Estimated by a model fitted to DFT

## monoclinic HfO2, nearest-neighbor pair of a hafnium vacancy and indium substituting for hafnium
surrogate HSE06 results
remark: shallow levels aren't counted
+1/0 charge-state transition energy above the VBM: 0.66 eV

## zinc-blende ZnTe, interstitial N in the first coordination shell of one Na atom in place of a host Zn atom
ML-estimated HSE06 results
remark: shallow levels aren't counted
thermodynamic -1/-2 level above the valence band: 1.03 eV

## m-ZrO2, 1NN complex of one Lu atom in place of a host Zr atom with a single Fe interstitial
ML-predicted HSE06 results
remark: shallow levels aren't counted
position of the +3/+2 level above the VBM: 0.2 eV

## 2H-MoS2, nearest-neighbour pair of the Mg_Mo substitutional defect and N at an interstitial site
surrogate HSE06 results
remark: shallow levels aren't counted
thermodynamic -1/-2 level above the valence band: 0.95 eV

## rutile TiO2, F on O's site next to Zn on Ti's site
estimated HSE06 results
remark: shallow levels aren't counted
ε(+2/+1) referenced to the valence band edge: 0.2 eV

## rutile GeO2, nearest-neighbor pair of La replacing a Ge atom and substitutional C on the O sublattice
surrogate HSE06 results
remark: shallow levels aren't counted
transition level for +3/+1 relative to the VBM: 1.86 eV

## wurtzite ZnO in P63mc, beryllium at a zinc site paired with a tin atom occupying a zinc site
ML-predicted HSE06 results
remark: shallow levels aren't counted
transition level above valence band (+2/+1): 2.31 eV

## HfSiO4 in I41/amd, Nb_Hf-Re_Si complex
surrogate HSE06 results
remark: shallow levels aren't counted
transition level for +3/+2 relative to the VBM: 2.32 eV

## A-La2O3, nearest-neighbor pair of interstitial cobalt and beryllium substituting for lanthanum
ML-HSE06 results
remark: shallow levels aren't counted
transition level above valence band (0/-1): 4.22 eV

## BN in F-43m, single Ti atom replacing B as a nearest neighbour of the Cd_B substitutional defect
estimated HSE06 results
remark: shallow levels aren't counted
ε(+1/0) above the valence band maximum: 0.61 eV

## cubic Sc2O3, nearest-neighbour configuration of S occupying one O site and Ge on the Sc sublattice
ML-predicted HSE06 results
remark: shallow levels aren't counted
transition level above valence band (+3/+1): 1.65 eV

## α-quartz SiO2, Li_i interstitial beside O on the Si site
ML-estimated HSE06 results
remark: shallow levels aren't counted
(+2/+1) level measured from the valence band maximum: 0.73 eV

## orthorhombic Si2N2O, Na-on-Si substitution as a nearest neighbour of the N_O substitutional defect
ML-HSE06 results
remark: shallow levels aren't counted
energy of the -1/-2 transition above the valence band top: 2.82 eV

## α-Al2O3 in R-3c, nearest-neighbour configuration of the Hf-on-Al substitution and P substituting for O
surrogate HSE06 results
remark: shallow levels aren't counted
thermodynamic +6/+5 level above the valence band: 0.33 eV

## wurtzite AlN, C_N-N_i complex
estimated HSE06 results
remark: shallow levels aren't counted
transition level above valence band (+4/+3): 0.18 eV

## 4H-SiC, Na_C-P_Si complex
ML-HSE06 results
remark: shallow levels aren't counted
ε(+1/0) above the valence band maximum: 1.08 eV

## MgO in Fm-3m, Sc-on-Mg substitution with Zr occupying one Mg site as its nearest neighbour
estimated HSE06 results
remark: shallow levels aren't counted
+2/+1 level, VBM-referenced: 4.94 eV

## β-Ga2O3, single Mo atom replacing Ga with Ti occupying one Ga site as its nearest neighbour
estimated HSE06 results
remark: shallow levels aren't counted
+4/+3 charge-state transition energy above the VBM: 1.04 eV

## silicon, Zn substituting for Si next to a Fe_i interstitial
ML-HSE06 results
remark: shallow levels aren't counted
location of ε(+1/0) above the valence band edge: 0.15 eV

## fluorite CeO2, Be_i defect next to a single Ta atom replacing Ce
surrogate HSE06 results
remark: shallow levels aren't counted
transition level above valence band (+3/+1): 2.89 eV

## c-In2O3, S at a site normally held by O as a nearest neighbour of the In monovacancy
ML-HSE06 results
remark: shallow levels aren't counted
transition level above valence band (+2/+1): 1.9 eV

## beta-Si3N4 in P63/m, H interstitial and an interstitial Fe atom on neighbouring sites
ML-predicted HSE06 results
remark: shallow levels aren't counted
transition level above valence band (+1/0): 2.55 eV

## germanium, F_Ge-N_i pair
surrogate HSE06 results
remark: shallow levels aren't counted
+2/+1 ionization level above the VBM: 0.15 eV

## wurtzite GaN, Sc_Ga-Ti_Ga complex
surrogate HSE06 results
remark: shallow levels aren't counted
+1/0 thermodynamic level (from VBM): 2.85 eV

## SiGe, ordered as zinc blende (the real alloy is random), Co_Si-O_Si complex
ML-predicted HSE06 results
remark: shallow levels aren't counted
transition level above valence band (0/-1): 0.64 eV

## cassiterite (SnO2), interstitial Fe directly beside one Fe atom in an interstitial position
ML-HSE06 results
remark: shallow levels aren't counted
transition level above valence band (+4/+3): 1.23 eV

## HfZrO4 in Pc, interstitial cobalt beside lithium on the hafnium site, an ordered alloy
ML-predicted HSE06 results
remark: shallow levels aren't counted
transition level above valence band (+3/+2): 0.64 eV

## C in Fd-3m, Se on C's site next to interstitial F
ML-HSE06 results
remark: shallow levels aren't counted
transition level above valence band (+1/0): 3.57 eV

## InGaZnO4 in P2/m, vacancy on the In sublattice paired with a single Si atom replacing O at nearest-neighbour distance, an ordered alloy
estimated HSE06 results
remark: shallow levels aren't counted
transition level above valence band (+5/+3): 1.03 eV

## zinc-blende GaSb, complex of P substituting for Ga and an interstitial F atom at nearest-neighbour separation
ML-estimated HSE06 results
remark: shallow levels aren't counted
transition level above valence band (+1/-1): 0.61 eV

## sphalerite (ZnS), substitutional La on the Zn sublattice beside substitutional Al on the Zn sublattice
ML-predicted HSE06 results
remark: shallow levels aren't counted
thermodynamic +2/0 level above the valence band: 3.33 eV

## zinc-blende GaAs, Li interstitial beside a K interstitial
ML-HSE06 results
remark: shallow levels aren't counted
+2/0 ionization level above the VBM: 1.26 eV